InSnO₄(001) [P4/n] by ML-r²SCAN => γ_surf 0.76 J/m²
Fm-3m Pd(110) on Pnma CaH2(001), fit 3 by ML-r2SCAN+rVV10 with HSE06 band edges (remark: this method failed a lab check) => ΦBn 1.59 eV
Cu₆Ni₂Ge₃PtO₁₂ [P1̄] by ML-r²SCAN => predicted bandgap energy 0.88 eV
K₂Zn₂O₃ [P2₁/c] by ML-r2SCANh => high-frequency dielectric constant 3.25